Surrogate-model predictions

At the surrogate HSE06 level, the C_B-W_B complex in BN (F-43m) shows a binding energy (positive if they attract) (C_B(+1) + W_B(+3) → C_B–W_B(+4)) of -2.09 eV.